Approximate values: calculated results with some random noise added.

For Ga_Si at the a-Ti0.33(Si,Ge)0.67/Si0.5Ge0.5 contact (sample 3, plane 2, site 1, neighbours: 2 Ge, 2 Si), the approximate HSE06+SOC segregation energy from the bulk is about -0.6 eV.
Estimated electron barrier for bcc Mo(110) on cubic Ge(110) (remark: this method failed a lab check: a barrier's change between two metals on one substrate) (approximate r²SCAN+rVV10 with HSE06 band edges): about 0.61 eV.
Approximate HSE06 predicts the metastable transition level above valence band (0/-1) for N on O's site next to a vacancy of O in ZrSiO4 (I41/amd) to be 4.33 eV.
The binding energy (positive if they attract) (C_Al(-3) + Si_Al(+1) → C_Al–Si_Al(-2)) for a C substitutional on Al complexed with a Si substitutional on Al in sapphire (alumina) (remark: C_Al–Si_Al(-2) has rearranged away from the named sites; the host may rearrange around C_Al–Si_Al(-2); the host may rearrange around C_Al(-3)), according to approximate r2SCAN, is 1.68 eV.
Approximate HSE06 conduction band offset (Si0.5Ge0.5 less Si) for the heterojunction formed by Si0.5Ge0.5 on (111)-oriented Si (remark: the alloy is an ordered stand-in): -0.08 eV.
Result for substitutional In on Ge or Si sites at the Ge/Si0.25Ge0.75(001) interface (2D concentration of 1.59×10¹⁴ atoms per cm²) (remark: the alloy is an ordered stand-in), approximate r2SCAN level, segregation energy (from the interior of Si0.25Ge0.75): -0.1 eV.
Approximate HSE06 | an Al substitutional on Zn complexed with a missing Zn atom in zincblende zinc sulfide (F-43m) | binding energy (positive if they attract) (between neutral defects) | 2.8 eV
[approximate HSE06 (Ansatz, unrelaxed)] The shift of the electron barrier for Ga for Si in plane 2 (site 2, with 2 Ge and 2 Si as neighbours) at a contact of amorphous Ti0.50(Si,Ge)0.50 on Si0.5Ge0.5, sample 3 is 0.34 eV.
For the InGaP (In content 37.5%)–InAlP (In content 75%) heterointerface, (001) orientation, at the in-plane lattice constant of GaAs, the hole barrier from the first layer into the second expected from approximate HSE06+SOC is -0.24 eV.
At the approximate HSE06 level, the migration barrier (within the (0 0 1) plane) for diffusion of interstitial O in bulk 2H-tungsten diselenide (P6_3/mmc, neutral charge state) is about 1.76 eV.
The table lists the approximate HSE06 transition level below conduction band (0/-1) for a C substitutional on O complexed with a Zr substitutional on Si in alpha-quartz silica (P3_221) (remark: C_O–Zr_Si(-1) has rearranged away from the named sites) as about 3.78 eV.
Evaluating the segregation energy (from the interior of Si) for Ge on (001) Si with P substitution for either Ge or Si at the interface (2D concentration of 0.84×10¹⁴ atoms per cm²) with approximate r2SCAN gives about 0.08 eV.
This section concerns N on O's site next to P on Si's site in alpha-quartz SiO2 (P3221), whose binding energy (positive if they attract) (between neutral defects) in approximate HSE06 is 5.04 eV.
